At the ML-r²SCAN level, the (310) face of Mg5WN4 (No. 87) shows a work function of 2.87 eV.

According to ML-r2SCAN+rVV10, monolayer GaTe contacted by NiTe2 has a unrelaxed work of separation of 0.25 J/m².